Estimated by a model fitted to DFT

estimated r2SCAN+rVV10 predicts that cubic MgAg(100) with a cubic Al(111) overlayer has a work of interfacial separation of 1.9 J m⁻². estimated r2SCAN+rVV10 gives Fm-3m InTe(110) on Cmce CoGe2(110) a work of interfacial separation of 1.5 J m⁻². estimated r2SCAN+rVV10 predicts that Ca(001) on Al2O3(100) (β-gallia structure) (remark: this method failed a lab check: a work of adhesion's change between two substrates) has a work of separation (WoS) of 0.4 J m⁻². estimated r2SCAN+rVV10 gives cubic Na(100) with a hexagonal Sr(10-11) overlayer a work of interfacial separation of 0.6 J m⁻². estimated r2SCAN+rVV10 predicts that cubic Si(110) with a cubic ZrRh3(110) overlayer (remark: this method failed a lab check: work of separation) has a work of interfacial separation of 4.9 J m⁻². estimated r2SCAN+rVV10 predicts that trigonal CaSb2O6(10-11) with a tetragonal FePt(101) overlayer (remark: this method failed a lab check: work of separation) has a work of interfacial separation of 1.4 J m⁻². estimated r2SCAN+rVV10 gives Pm-3m TbHg(100) on Im-3m Ra(110) a work of interfacial separation of 1.3 J m⁻². estimated r2SCAN+rVV10 gives the Sr-terminated SrMoO3(001)–Ta(110) interface (remark: this method has passed no lab check, and failed one on pairs that react) a work of separation (WoS) of 1.7 J m⁻². estimated r2SCAN+rVV10 gives orthorhombic ZrSi(001) with an orthorhombic TiSi(001) overlayer a work of interfacial separation of 2.6 J m⁻². estimated r2SCAN+rVV10 gives cubic Nb3Te(111) with a tetragonal NbIr(100) overlayer a work of interfacial separation of 5.3 J m⁻². estimated r2SCAN+rVV10 gives tetragonal LiOH(001) with an orthorhombic Co2Si(100) overlayer (remark: this method failed a lab check: work of separation) a work of interfacial separation of 0.9 J m⁻². estimated r2SCAN+rVV10 predicts that the zinc blende-type BN(110)–Ag(001) interface (remark: this method failed its lab check) has a work of separation (WoS) of 1 J m⁻².